ML estimates for known or invented materials

| formula | space group | case | method | remark | result |
|---|---|---|---|---|---|
| SmPtSi | Pnma | - | ML-r²SCAN | - | intraband plasma frequency 3.78 eV |
| Sr2CoO2I2 | I4/mmm | - | ML-HSE | - | estimated energy band gap 3.68 eV |
| amorphous Y0.7Sc0.3O1.09N0.27 on GaN | - | - | ML-r2SCAN with hybrid band edges | a learned potential made the glass; this method failed a lab check | electron tunneling barrier 1.15 eV |
| Sc9Al3N2 | P3m1 | - | ML-r²SCAN | - | bulk modulus 90 GPa |
| Y3CuAl3Ge2(011) | Cmcm | - | an ML model of the study of adsorption in HSE06 (starting from r2SCAN's structures) | - | OH adsorption energy (HSE06) -1.93 eV |
| Pt(111) on TaN-ended TaN(11−21) (ε-TaN structure) | - | - | ML-r2SCAN+rVV10 | this method failed a lab check | separation work 3.92 J m⁻² |
| LaInSrSe4 | Cm | - | ML-r2SCAN and r2SCAN+rVV10 | - | high-frequency dielectric constant 6.56 |
| CdPdTeO6 | P-31c | - | ML-GW (G0W0@r2SCAN) | - | estimated energy band gap 3.23 eV |
| AlGaP (Al content 81.25%)/indium arsenide heterojunction, (001) orientation, at the in-plane lattice constant of InP | - | - | ML-HSE06 with spin–orbit coupling | this method failed a lab check | valence-band offset (Al0.8125Ga0.1875P minus InAs) -0.64 eV |
| CaPt15Sb32 | C2/m | (20-1) surface | ML-r²SCAN | - | γ_surf 0.83 J m⁻² |
| Pt5SiAs | P4/mmm | (001) surface | an ML model of the study of adsorption in HSE06+D4 (starting from r2SCAN's structures) | - | CO adsorption energy (HSE06+D4) -1.57 eV |
| rhodium(001) on calcium stannate (001) (orthorhombic perovskite type) | - | - | ML-r2SCAN+rVV10 | this method failed a lab check | separation work 2.13 J m⁻² |
| MgGeF6 | R-3 | - | ML-r²SCAN | - | static relative permittivity 4.64 |
| CaSnAs2O7 | P21/c | - | ML-r2SCAN+U | - | electron band mass 1.52 m0 |
| Si–Sr–Mg–O–N glass (29.3 at.% Si, 5.3 at.% Sr, 3 at.% Mg, 53.7 at.% O and 8.7 at.% N) | - | - | an ML model of a learned potential | - | mass density (ρ) 2.76 g cm⁻³ |
| largely disordered tantalum trialuminide/amorphous silica stack | - | - | ML-r²SCAN | a learned potential made the glass; this method failed a lab check | effective metal work function 3.92 eV |